Calculated results with some random noise added

diamond-cubic Ge in Fd-3m, Sb on Ge's site next to interstitial O by approximate hybrid DFT (HSE06) -> binding energy (energy released on pairing) for p-type limit, E_F = E_v -0.04 eV
quartz (silica) in P3₂21, #154, Sn_Si–As_Si complex by approximate hybrid DFT (HSE06) (remark: the host may rearrange around As_Si–Sn_Si(-1)) -> binding energy (energy released on pairing) for n-type limit, E_F = E_c -1.08 eV
corundum (alumina), Si_Al–N_O complex by approximate hybrid DFT (HSE06) -> binding energy (energy released on pairing) for neutral pair from neutral constituents 6.35 eV
zinc-blende gallium phosphide in F4̄3m, #216, diffusion of Ga-site Zn via Ga vacancies, q=-4 by approximate DFT (r2SCAN) (remark: The guest and the vacancy have formal charges of one sign, so they may repel, and be kept together only by the definition) -> 3D migration barrier 1.66 eV
zinc-blende indium phosphide in F4̄3m, #216, diffusion of interstitial Sb, q=+3 by approximate DFT (r2SCAN) -> 3D migration barrier 1.02 eV
zinc-blende Si₀.₅Ge₀.₅ in F4̄3m, #216, Oᵢ–V_Si complex, ordered alloy by approximate hybrid DFT (HSE06) (remark: v_Si–O_i(-2) can rearrange into a lower defect) -> binding energy (energy released on pairing) for V_Si (q = -2) + Oᵢ (q = 0) → (V_Si-Oᵢ) (q = -2) 1.24 eV
hexagonal lanthanum oxide in P3̄m1, #164, Oᵢ–Oᵢ complex by approximate hybrid DFT (HSE06) -> binding energy (energy released on pairing) for Oᵢ (q = -2) + Oᵢ (q = -2) → (Oᵢ-Oᵢ) (q = -4) 0.57 eV
ordered Hf₀.₅Zr₀.₅O₂ in Pc, #7, Ta_Hf–Al_Zr complex, ordered alloy by approximate hybrid DFT (HSE06) (remark: some electrons of Al_Zr–Ta_Hf(-3) may be the host's own) -> (2-/3-) CTL below the CBM 0.28 eV
4H-silicon carbide, P_Si–P_Si complex by approximate hybrid DFT (HSE06) -> (2+/+) CTL above the VBM 2.65 eV
bcc tungsten in Im3̄m, #229, diffusion of interstitial C by approximate DFT (r2SCAN) -> 3D migration barrier 2 eV
rutile tin dioxide in P4₂/mnm, #136, Nb_Sn–Ga_Sn complex by approximate hybrid DFT (HSE06) -> (+/0) CTL above the VBM -0.35 eV
monoclinic hafnium oxide, Lu_Hf–Lu_Hf complex by approximate hybrid DFT (HSE06) (remark: the host may rearrange around Lu_Hf–Lu_Hf(0)) -> binding energy (energy released on pairing) for Lu_Hf (q = 0) + Lu_Hf (q = 0) → (Lu_Hf-Lu_Hf) (q = 0) 0.95 eV
wurtzite gallium nitride in P6₃mc, #186, Hᵢ–Ca_Ga complex by approximate hybrid DFT (HSE06) -> binding energy (energy released on pairing) for E_F = E_v + E_g/2 2.08 eV
tetragonal strontium titanate in I4/mcm, #140, diffusion of interstitial Au, q=+3 by approximate DFT (r2SCAN) (remark: r2SCAN's barrier changed by -0.31 eV from the smaller supercell to the larger, so it may not be converged in the cell's size) -> 3D migration barrier 3.05 eV
cubic yttrium oxide, Hᵢ–V_O complex by approximate hybrid DFT (HSE06) -> binding energy (energy released on pairing) for V_O (q = -1) + Hᵢ (q = -1) → (V_O-Hᵢ) (q = -2) -0.09 eV
beta-silicon nitride in P6₃/m, #176, P_Si–C_N complex by approximate hybrid DFT (HSE06) -> binding energy (energy released on pairing) for C_N (q = -1) + P_Si (q = +1) → (C_N-P_Si) (q = 0) 1.51 eV
zinc-blende aluminum arsenide in F4̄3m, #216, diffusion of interstitial Fe, q=+1, unpaired electrons: 3 by approximate DFT (r2SCAN) -> 3D migration barrier 0.59 eV
diamond-cubic silicon in Fd3̄m, #227, diffusion of Si-site S via Si vacancies, q=+1, unpaired electrons: 1 by approximate DFT (r2SCAN) (remark: The lowest form's or the saddle's largest moves, in the smaller cell and then in HSE06, add up to over 0.8 Å, so HSE06's value is less sure) -> 3D migration barrier 1.84 eV
m-zirconia, Mg_Zr–C_O complex by approximate hybrid DFT (HSE06) -> binding energy (energy released on pairing) for E_F = E_v + E_g/2 3.58 eV
zinc-blende boron nitride, Hᵢ–O_N complex by approximate hybrid DFT (HSE06) -> binding energy (energy released on pairing) for p-type limit, E_F = E_v -1.33 eV
ordered zinc-blende In₀.₅Ga₀.₅As in P4̄m2, #115, diffusion of interstitial Pt, q=0 by approximate hybrid DFT (HSE06) -> 3D migration barrier 0.75 eV
2H-MoS2 in P63/mmc, Cl on S's site next to Re on Mo's site by approximate hybrid DFT (HSE06) -> (2+/+) CTL above the VBM 0.02 eV
alpha-tin monoxide in P4/nmm, #129, N_O–In_Sn complex by approximate hybrid DFT (HSE06) -> binding energy (energy released on pairing) for In_Sn (q = -1) + N_O (q = -1) + 2 h⁺ → (In_Sn-N_O) (q = 0) 0.1 eV
2H-aluminum nitride, V_N–C_N complex by approximate hybrid DFT (HSE06) -> binding energy (energy released on pairing) for C_N (q = 0) + V_N (q = +1) → (C_N-V_N) (q = +1) 0.59 eV